ML estimates for materials that may not exist (not calculations):

[ML-r2SCAN+rVV10] Pd(001)/AlN(10−10) (remark: this method failed a lab check): ideal work of separation = 2.68 J m⁻²
[ML-r2SCAN] Nb2RhC [Cmm2]: E_f = -0.50 eV per atom
[ML-r2SCAN with HSE06 band edges] Ba3Te2O9 [P6_3/mmc], point defect N_O, Δμ at the growth limit of lowest defect ΔH_f (remark: further charges may be stable): energy of defect formation with the Fermi level at the gap centre = 4.26 eV
[ML-HSE06] ScIn5O4 [P4/nmm]: predicted band gap = 0.00 eV
[ML-r2SCAN+rVV10 with HSE06 band edges] CaYAsS [R3m], point defect S_Ca (remark: further charges may be stable): (+1/0) thermodynamic transition level above the valence band edge = 0.26 eV
[ML-r2SCAN+rVV10 with HSE06 band edges] K(110) on MoO3(100) (molybdite structure): n-type Schottky barrier = 0.26 eV
[ML-r2SCAN] V8Ga [R-3], (2-1-16) facet: work function Φ = 3.92 eV
[ML-r2SCAN] crystalline Cu3Pd on amorphous Al2O3 (remark: a learned potential made the glass; this method failed a lab check): eWF = 4.80 eV
[ML-r2SCAN+rVV10 with HSE06 band edges] HfSiS/monolayer MoSSe (S side down) junction (remark: this method failed a lab check): n-type Schottky barrier = 0.48 eV
[ML-r2SCAN with HSE06's shift] a-Si16.4Ta14.5O69.1 (remark: a learned potential made the glass; this method failed a lab check): predicted optical band gap E_g from the Tauc plot = 5.12 eV
[ML-HSE06] Zn6GaAl [P4/mmm]: predicted band gap = 0.00 eV
[ML-r2SCAN] Ba3Ir2Sn4 [C2/m]: intraband plasma frequency = 2.43 eV
[ML-HSE06+SOC] In0.1875Al0.25Ga0.5625As/InxGa1−xP (x = 0.25), (110) orientation, at the in-plane lattice constant of Ge (remark: this method failed a lab check): CBO (In0.25Ga0.75P relative to In0.1875Al0.25Ga0.5625As) = 0.11 eV
[ML-r2SCAN+rVV10] Cd(0001)/β-gallia-structured Al2O3(100) (remark: this method failed a lab check): ideal work of separation = 0.40 J m⁻²
[ML-r2SCAN] CaMg2/N-terminated diamond(100) Schottky contact: interface energy per unit area = 1.66 J m⁻²
[ML-r2SCAN+rVV10] a-WTe (atomic ratio W:Te = 46:54) (remark: a learned potential made the glass): formation energy E_f = 0.10 eV per atom
[ML-r2SCAN+rVV10 with HSE06 band edges] cubic Mg3NF3(100)/cubic Ca4Al6O13(100) interface: VBO (Mg3NF3 relative to Ca4Al6O13) = 1.57 eV
[an ML model of a learned potential] amorphous Si54Y29Sr17 oxide: density ρ = 3.58 g/cc
[ML-r2SCAN] Li3RhC4 [Immm], (001) surface: work function Φ = 2.19 eV
[ML-r2SCAN] PrMn3N2Se2 [P3m1]: intraband plasma frequency = 1.34 eV
[ML-r2SCAN+rVV10 with HSE06 band edges] trigonal Co2AlSi2(11-20) contact on SiC(110) [F-43m] (remark: this method failed a lab check): n-type Schottky barrier = 0.53 eV
[ML-r2SCAN+rVV10] As2Se2Te [C2/m]: bulk modulus B = 26.1 GPa
[ML-r2SCAN+rVV10 with HSE06 band edges] cubic DyH2(111) contact on hexagonal ZnS(0001)A [4H polytype] (remark: this method failed a lab check; 4f levels left out): n-type Schottky barrier = 1.11 eV
[ML-r2SCAN+rVV10] RbBa6Zr4VPbS18 [P-1]: predicted band gap = 0.68 eV
[ML-r2SCAN] Cs3LaZnAgAs4P5 [P3m1] (remark: without LO-TO splitting): maximum zone-center phonon frequency (no LO-TO splitting) = 407 cm-1
[ML-HSE06] tilasite (CaMg(AsO4)F), point defect Cl_F (remark: further charges may be stable): (+1/0) thermodynamic transition level above the valence band edge = 1.33 eV
[ML-r2SCAN] Mg2Zn4TeSeO12 [C2/c]: hole effective mass = 4.2 mₑ
[ML-r2SCAN] ScRe2/SiGe(110) Schottky contact: interface energy per unit area = 0.24 J m⁻²
[ML-r2SCAN+rVV10] PbHfO4 [I4_1/a]: shear modulus of elasticity = 44.2 GPa
[ML-r2SCAN+U] Cu6FeAlRh6O15 [P3m1]: shear modulus of elasticity = 50 GPa
[ML-r2SCAN+rVV10] AcThO2N [P-3m1]: shear modulus of elasticity = 58 GPa
[ML-r2SCAN with HSE06 band edges] CrB/Ge(110) Schottky contact (remark: this method failed a lab check): n-type Schottky barrier = 0.45 eV